Surrogate-model predictions

Calculations on the P–C complex (P_Hf–C_O) in monoclinic HfO2 with surrogate HSE06 (remark: shallow levels aren't counted) yield a (7+/5+) CTL above the VBM of 1.37 eV.